Approximate values: calculated results with some random noise added.

At the approximate DFT-HSE06 level, the binding energy for neutral pair from neutral constituents (positive = bound) for F on O's site next to Si on Y's site in cubic Y2O3 (Ia-3) is 1.67 eV.
The approximate DFT-HSE06 value of the binding energy for neutral pair from neutral constituents (positive = bound) for a defect pair of substitutional Sc on the Ga site and Li in an interstitial position (Sc_Ga–Liᵢ) in wurtzite GaN (P6₃mc, hexagonal) is about 0.4 eV.
The binding energy for neutral pair from neutral constituents (positive = bound) obtained with approximate DFT-HSE06 for a defect pair of substitutional F on the O site and a vacant Be site (F_O–Va_Be) in bromellite (BeO) is about 8.45 eV.
We report the approximate DFT-HSE06 binding energy for neutral pair from neutral constituents (positive = bound) for a defect pair of substitutional B on the Si site and substitutional F on the O site (B_Si–F_O) in orthorhombic Si₂N₂O (Cmc2₁, orthorhombic) (remark: the host may rearrange around F_O(0)) as 6.37 eV.
The approximate DFT-HSE06 value of the binding energy for neutral pair from neutral constituents (positive = bound) for N on O's site next to Na on Sn's site in α-SnO (P4/nmm) is about -0.80 eV.
What does approximate DFT-HSE06 give for the binding energy for neutral pair from neutral constituents (positive = bound) of Se on Si's site next to interstitial O in diamond cubic Si (Fd-3m)? 0.31 eV.
In the case of a defect pair of substitutional F on the O site and a vacant Sn site (F_O–Va_Sn) in rutile SnO₂ (remark: the host may rearrange around F_O–v_Sn(0); F_O–v_Sn can rearrange into a lower defect; v_Sn(0) can rearrange into a lower defect; the host may rearrange around v_Sn(0); v_Sn can rearrange into a lower defect), the binding energy for neutral pair from neutral constituents (positive = bound) from approximate DFT-HSE06 is about 2.92 eV.
